Estimated by a model fitted to DFT

We ran estimated r2SCAN+rVV10 on the Pd$_{20}$Te$_{7}$(01$\bar{1}$2)/hexagonal zinc sulfide (10$\bar{1}$0) [4H polytype] interface (remark: this method failed a lab check: work of separation) and found that its interface separation energy is 1.11 J/m².
We ran estimated r2SCAN+rVV10 on the yttrium monosilicide (010)/Cu$_{2}$HgSiS$_{4}$(010) interface (remark: this method failed a lab check: work of separation) and found that its interface separation energy is 1.48 J/m².
We ran estimated r2SCAN+rVV10 on Pm-3n Nb3Au(111) on P63/mmc Li3P(10-10) (remark: this method failed a lab check: work of separation) and found that its interface separation energy is 2.08 J/m².
We ran estimated r2SCAN+rVV10 on the beryllium(0001)/TiW(100) [bcc (100)] interface and found that its interface separation energy is 3.54 J/m².
We ran estimated r2SCAN+rVV10 on the Li-ended γ-LiAlO2-type lithium aluminate (101)–silver(111) interface (remark: this method failed a lab check: a work of adhesion's change between two substrates) and found that its work of interfacial separation per unit area is 0.52 J/m².
We ran estimated r2SCAN+rVV10 on the aluminum diboride (10$\bar{1}$2)/zinc(0001) interface and found that its interface separation energy is 1.41 J/m².
When the Ti$_{5}$Se$_{4}$(100)/Sr$_{2}$Sn(101) interface is calculated with estimated r2SCAN+rVV10 (remark: this method failed a lab check: work of separation), the interface separation energy is 0.88 J/m².
We ran estimated r2SCAN+rVV10 on the hexagonal gallium nitride (10$\bar{1}$0)/rhombohedral lanthanum aluminate (01$\bar{1}$2) interface and found that its interface separation energy is 1.32 J/m².
We ran estimated r2SCAN+rVV10 on P21212 Pd7Se4(110) on P63/mmc Zr(10-10) and found that its interface separation energy is 4.21 J/m².
When the Ti$_{2}$GaN(0001)/molybdenum diphosphide (111) interface is calculated with estimated r2SCAN+rVV10, the interface separation energy is 4.44 J/m².
When the hexagonal cobalt(0001)/FeCo(110) interface is calculated with estimated r2SCAN+rVV10, the interface separation energy is 4.89 J/m².
We ran estimated r2SCAN+rVV10 on Im-3m V(110) on I-4 Ni3P(101) and found that its interface separation energy is 4.79 J/m².
When the ThIr$_{5}$(10$\bar{1}$0)/TiW(111) [bcc (111)] interface is calculated with estimated r2SCAN+rVV10, the interface separation energy is 5.81 J/m².
When Pm-3m NiAl(110) on Pnma SrSnO3(001) is calculated with estimated r2SCAN+rVV10 (remark: this method failed a lab check: work of separation), the interface separation energy is 2.15 J/m².
We ran estimated r2SCAN+rVV10 on I4mm BaSrTi2O6(110) [perovskite (100)] on Pnma CaSnO3(010) and found that its interface separation energy is 2.96 J/m².
When Pnma Ni2Ge(100) on P6/mmm AlB2(0001) is calculated with estimated r2SCAN+rVV10, the interface separation energy is 3.16 J/m².
When the VSi-ended A15-type trivanadium silicide (001)–osmium(0001) interface is calculated with estimated r2SCAN+rVV10 (remark: this method has passed no lab check, and failed one on pairs that react), the work of interfacial separation per unit area is 5.91 J/m².
When the silver(100)/silver aluminum telluride (101) interface is calculated with estimated r2SCAN+rVV10 (remark: this method failed a lab check: work of separation), the interface separation energy is 1.1 J/m².
When the nickel antimonide (10$\bar{1}$0)/lead chloride (001) interface is calculated with estimated r2SCAN+rVV10 (remark: this method failed a lab check: work of separation), the interface separation energy is 0.27 J/m².
When the ScRh$_{3}$(100)/tantalum pentoxide (110) interface is calculated with estimated r2SCAN+rVV10 (remark: this method failed a lab check: work of separation), the interface separation energy is 1.94 J/m².
We ran estimated r2SCAN+rVV10 on the dihafnium silicide (001)/LaMg(100) interface and found that its interface separation energy is 2.46 J/m².
We ran estimated r2SCAN+rVV10 on Fm-3m Pt(100) on I41/a SrZnF4(001) (remark: this method failed a lab check: work of separation) and found that its interface separation energy is 0.55 J/m².
When the rhodium(111)/VNi$_{3}$(112) interface is calculated with estimated r2SCAN+rVV10, the interface separation energy is 5.17 J/m².
We ran estimated r2SCAN+rVV10 on the Ti$_{3}$AlN(110)/scandium monogermanide (010) interface and found that its interface separation energy is 3.11 J/m².
When the zinc telluride (100)/calcium chloride (100) interface is calculated with estimated r2SCAN+rVV10, the interface separation energy is 0.3 J/m².
We ran estimated r2SCAN+rVV10 on the thorium(100)/neodymium metaborate (10$\bar{1}$) interface (remark: this method failed a lab check: work of separation) and found that its interface separation energy is 1.38 J/m².
When the BiCuS$_{2}$(001)/mercuric fluoride (100) interface is calculated with estimated r2SCAN+rVV10, the interface separation energy is 0.77 J/m².
When the zircon-type zirconium silicate (101)–ruthenium aluminide (110) interface is calculated with estimated r2SCAN+rVV10 (remark: this method failed a lab check: a work of adhesion's change between two substrates), the work of interfacial separation per unit area is 1.36 J/m².
When the LaPt$_{2}$(110)/silicon disulfide (010) interface is calculated with estimated r2SCAN+rVV10 (remark: this method failed a lab check: work of separation), the interface separation energy is 0.76 J/m².
When the LiTl(111)/copper dialuminide (110) interface is calculated with estimated r2SCAN+rVV10, the interface separation energy is 1.75 J/m².
When Pn-3m Cu2O(110) on Fm-3m Mg2Sn(111) is calculated with estimated r2SCAN+rVV10, the interface separation energy is 1.92 J/m².
When the NbIr(110)/lead(111) interface is calculated with estimated r2SCAN+rVV10, the interface separation energy is 2.52 J/m².